Estimates, from a fitted model

For each compound: ML-estimated formation enthalpy [eV/atom]; ML-estimated total thermal conductivity [W/mK]; ML-estimated atomic volume [Å³/atom]; ML-estimated linear thermal expansion coefficient [10⁻⁶/K]
CeNF: -2.92, 5.9, 14.74, 13.2
BeCr6In2Fe3O16: -2.15, 4.6, 10.37, 7.0
Al2Sn2O7: -2.57, 6.7, 10.59, 5.8
B2Se3 (boron selenide): -0.23, 9, 22.0, 17.3
Tl2FePbS4: -0.43, 0.9, 25.6, 13.3
Cu0.3Ni0.7: -0.02, 130, 11.12, 13.8
Co3Pb: 0.16, 17, 13.53, 15.3
BaCBr6: -1.04, 0.62, 31.9, 31.8